Estimates from a network trained on simulations for real and hypothetical materials

- P3121 IrGe4(0001) on P-62m CaAgAs(10-10): ML-r2SCAN+rVV10 (remark: this method failed a lab check) work of separation 1.9 J m⁻²
- SiO2 (101) (P4_12_12)/SnSe (010) (Cmcm): ML-r2SCAN+rVV10 (remark: this method failed a lab check) work of separation 1.2 J m⁻²
- tetragonal Nb4O5 (100)/tetragonal CuAlSe2 (110): ML-r2SCAN+rVV10 (remark: this method failed a lab check) work of separation 1.9 J m⁻²
- cubic Fe (100)/orthorhombic ZrGe2 (021): ML-r2SCAN+rVV10 (remark: this method failed a lab check) work of separation 3.0 J m⁻²
- Fm-3m Al(100) on P4/nmm BaHI(001): ML-r2SCAN+rVV10 (remark: this method failed a lab check) work of separation 0.3 J m⁻²
- tetragonal PdHg (101)/rhombohedral ZnSnO3 (11-20), fit 2: ML-r2SCAN+rVV10 (remark: this method failed a lab check) work of separation 1.2 J m⁻²
- I4/mcm Hf2Si(001) on Pnma Sr2Sn(100): ML-r2SCAN+rVV10 (remark: this method failed a lab check) work of separation 1.5 J m⁻²
- tetragonal Sn (110)/tetragonal CuBSe2 (101): ML-r2SCAN+rVV10 (remark: this method failed a lab check) work of separation 1.0 J m⁻²